A machine-learned model estimated all of the following values to approximate the stated functional; they are not calculations or measurements. Some random noise has been added.

For an interface between Pb and SiGe (110) containing substitutional C (remark: an idealized interface), the interfacial segregation energy at the estimated r2SCAN level of theory is -0.6 eV.
For a single Cl interstitial in the interfacial region of Mo3Ge/Ge (001) (remark: an idealized interface), we find the estimated r2SCAN best-site segregation energy to be -3.62 eV.
In the case of Bi substituting for Si where ScPt meets Si (111) (remark: an idealized interface), the interfacial segregation energy (energy at the preferred interface site, taking the semiconductor interior as zero) from estimated r2SCAN is about -0.4 eV.
If you need the segregation energy (negative when the best interface site is more stable than a site inside the semiconductor) for substitutional P on the Si site in the interfacial region of NiSb/Si (001) (remark: an idealized interface), estimated r2SCAN gives -1.1 eV.
Evaluating the segregation energy per atom (most stable interface position minus a position inside the semiconductor) for NbGe2 on Si (110) with one Cu atom in an interstitial position at the interface (remark: an idealized interface) with estimated r2SCAN gives about -2.1 eV.
The estimated r2SCAN dopant segregation energy for Sn on the Si sublattice at the plane of contact between K and SiGe (110) (remark: an idealized interface) is about -0.6 eV.
For the interface segregation energy (referenced to the dopant inside the semiconductor, negative if the best interface site attracts it) for a single Te atom replacing Si at the interface between TaV2 and Si (110) (remark: an idealized interface), the estimated r2SCAN value is -1.9 eV.
With the estimated r2SCAN functional, the segregation energy (final minus initial energy as the dopant leaves the semiconductor interior for the best interface site) for Pd at an interstitial site at the boundary between SiGe3 (001) and a film of amorphous Ta0.8Zr0.2O2.4 (remark: an idealized interface; a learned potential made the glass) works out to 0.3 eV.
With the estimated r2SCAN functional, the interface segregation energy for Yb on Si (001) with the Mo interstitial at the interface (remark: an idealized interface) works out to about -1.4 eV.
The dopant segregation energy (positive if the dopant prefers the semiconductor interior to every interface site) for the vanadium interstitial at the boundary between SiGe (001) and a film of HfGe (FeB type) (remark: an idealized interface), according to estimated r2SCAN, is -2.4 eV.
Next is the Sn-on-Si substitution at the interface of AuGa (relaxed from COD 9008926) on SiGe (001) (remark: an idealized interface), where estimated r2SCAN puts the segregation energy (final minus initial energy as the dopant leaves the semiconductor interior for the best interface site) at -0.5 eV.
Checked the estimated r2SCAN minimum segregation energy (interface minus semiconductor interior, at the most favourable site) for a substitutional Si atom at the junction of amorphous AlLaO3 and Ge (001) (remark: an idealized interface; a learned potential made the glass) and got -2.32 eV.
We report the estimated r2SCAN interfacial dopant segregation energy for a single Ni interstitial at the boundary between Ge (001) and a film of YPd3 (remark: an idealized interface) as -1.0 eV.
What does estimated r2SCAN give for the segregation energy (best interface site versus semiconductor bulk, negative values favour pile-up) of one Te atom in place of a host Si atom at the boundary between Si (110) and a film of WGe2 (MoSi2 type) (remark: an idealized interface)? -1.71 eV.
